Machine-learning estimates for real and hypothetical materials.

According to ML-r2SCAN meta-GGA, Sc₆La₃Se₄O₈ [No. 12] has a ρ(300 K) of 79 μΩ·cm.

According to ML-r2SCAN meta-GGA, Sc₃Si₂Te [No. 71] has a ρ(300 K) of 25.7 μΩ·cm.

At the ML-DFT (PBEsol) level, Ga₃In₃Nb₂La₅ [No. 6] shows a ρ(300 K) of 236 μΩ·cm.

At the ML-r2SCAN meta-GGA level, Pt₂TiSc [No. 11] shows a ρ(300 K) of 37.1 μΩ·cm.

According to ML-DFT (PBEsol), Ga₂InMg [No. 59] has a ρ(300 K) of 10.0 μΩ·cm.

At the ML-r2SCAN meta-GGA level, WPt₂La₂ [No. 64] shows a ρ(300 K) of 80 μΩ·cm.

At the ML-r2SCAN meta-GGA level, BeIn₂O₂ [No. 139] shows a ρ(300 K) of 26.8 μΩ·cm.

According to ML-r2SCAN meta-GGA, Mn2Al2Cd3Rh6 [P422] has a ρ(300 K) of 15.2 μΩ·cm.

At the ML-r2SCAN meta-GGA level, Ca6Cu16Ge7 [Fm-3m] shows a ρ(300 K) of 28.4 μΩ·cm.

At the ML-DFT (PBEsol) level, Y₅Se₃ [No. 129] shows a ρ(300 K) of 72 μΩ·cm.

According to ML-DFT (PBEsol), Bi₂Pd₉Sc [No. 123] has a ρ(300 K) of 37.0 μΩ·cm.

At the ML-r2SCAN meta-GGA level, Cu₂Co₃Sr₅Ge₁₁ [No. 38] shows a ρ(300 K) of 71 μΩ·cm.